# Surrogate-model predictions for materials that may not exist (not simulated directly)

| Formula | Space group | System | Functional | Result |
|---|---|---|---|---|
| CoSn(0001) [P6/mmm]/copper(111) [Fm-3m] interface | - | - | ML-r2SCAN+rVV10 | Φ(film) − Φ(substrate) -0.27 eV |
| film of potassium bismuthide (0001) [P6₃/mmc] on hafnium disulfide (0001) [P-3m1] | - | - | ML-r2SCAN+rVV10 with HSE06 band edges | E_c(film) - E_c(substrate) -0.06 eV |
| monoclinic Li₃PaSn₂Te₆ | C2/m, monoclinic | - | ML-r2SCAN+rVV10 and r2SCAN | IR intensity of the most intense mode 1343 km/mol |
| Ti2Ni9Al16 | Cmcm | - | ML-r2SCAN | spin polarization at the Fermi level 4 % |
| orthorhombic BaY₂Ni | Cmcm, orthorhombic | - | ML-r2SCAN | absorption cross section per unit volume of a small sphere in water from 400 to 700 nm 23.0 μm²/μm³ |
| GdO2 | C2/m | - | ML-r2SCAN | transverse elastic wave velocity v_t 2.79 km/s |
| SrLaGaB | P21/m | - | ML-r2SCAN | highest plasma frequency ω_p in any direction 2.82 eV |
| tetragonal BaNi₅Ga₃ | P4/mbm, tetragonal | - | ML-r2SCAN | bandwidth of hyperbolic dispersion 0.000 eV |
| Mn3Cu2Ni2O10 | Imm2 | - | ML-HSE06 | n 2.53 |
| cubic Sc₈SeS₅ | F-43m, cubic | - | ML-r2SCAN | ε″ (interband, 0.5 eV) 66 |
| Dy2Zn(SO4)2(IrO3)2 | P-1 | at 300 K | ML-r2SCAN | median mean free path of heat-carrying phonons 17.3 nm |
| orthorhombic Ir₂ZnGe | Fmmm, orthorhombic | - | ML-r2SCAN | ε″ (interband, 5 eV) 8.9 |